Surrogate-model predictions

estimated r2SCAN+rVV10 run on Ir3Si(101) deposited on PdSb2(111) finished: work of separation = 2.8 J/m²
estimated r2SCAN+rVV10 run on NbO(110) deposited on TiO2(110) (P42/mnm) (remark: this method failed a lab check: work of separation) finished: work of separation = 1.7 J/m²
estimated r2SCAN+rVV10 run on β-Co(100) deposited on Ti5Se4(110) finished: work of separation = 2 J/m²
estimated r2SCAN+rVV10 run on SrMoO4(001) deposited on Cs2S3(010) finished: work of separation = 0.3 J/m²
estimated r2SCAN+rVV10 run on Pm-3m PrHg(110) on Fm-3m InTe(110) finished: work of separation = 1.5 J/m²
estimated r2SCAN+rVV10 run on Hf2Ge(101) deposited on CdSiAs2(110) (remark: this method failed a lab check: work of separation) finished: work of separation = 1.8 J/m²
estimated r2SCAN+rVV10 run on ZrPtGe(100) deposited on LaCu2(10-11) finished: work of separation = 2.5 J/m²
estimated r2SCAN+rVV10 run on Sn(100)/Ti-terminated Ti2SC(0001) (remark: this method has passed no lab check, and failed one on pairs that react) finished: work of separation = 3.5 J/m²